Surrogate-model predictions

polar orthorhombic HfO2, Lu on the Hf site next to S in place of one O atom by surrogate HSE06 => binding energy associated with Lu_Hf(-1) + S_O(-2) → Lu_Hf–S_O(-3) 0.08 eV
4H-SiC, nearest-neighbour pair of the Sn_Si substitutional defect and F at a site normally held by C by ML-HSE06 (remark: shallow levels aren't counted) => ε(0/-1) referenced to the valence band edge 2.93 eV